ML estimates for possibly hypothetical materials (not first-principles results)

Ba₄GaRuO₈ (Cmmm) by ML-DFT (r2SCAN) → m_h* 6 mₑ
Hf₉Ge₁₂Se₈S₁₆ (0001) (R3̄m) by ML-DFT (r2SCAN) → specific surface energy 0.0 J/m^2
amorphous Sb10Se83Te7 by ML-r2SCAN+rVV10 (remark: a learned potential made the glass) → density ρ 4.6 g/cm^3
monoclinic Sm₂MoO₆ by ML-DFT (r2SCAN) (remark: without LO-TO splitting) → highest-frequency Γ mode without LO–TO splitting 882 cm⁻¹
Mn2Pd7O12 (Immm) by ML-DFT (r2SCAN) → resistivity ρ at 300 K 39 μΩ·cm
Sc₄Au₂AsSe (P2/m) by ML-DFT (r2SCAN) → predicted energy gap 0.0 eV
Td-WTe₂–1L-ZrS₂ interface by ML-r2SCAN+rVV10 → W_ad (unrelaxed) 0.3 J/m^2
Mo(110) on Sr-ended SrSnO3(010) (orthorhombic perovskite structure) by ML-r2SCAN+rVV10 (remark: this method failed a lab check) → work of separation W_sep 1.1 J/m^2
W(110) [Im3̄m]/SrCaGe(100) [Pnma] stack by ML-r2SCAN+rVV10 (remark: this method failed a lab check) → work of separation W_sep 1.6 J/m^2
Ba₃Al₇Zn₅Rh₆ (R3m) by ML-DFT (r2SCAN) → bare plasma frequency ω_pl 3.0 eV
Y₂Ir₄CuSb₃ (P4̄m2) by ML-DFT (r2SCAN) → formation energy from the elements -0.6 eV/atom
AuPt₁₄Al (Amm2) by ML-DFT (r2SCAN) → bare plasma frequency ω_pl 4.7 eV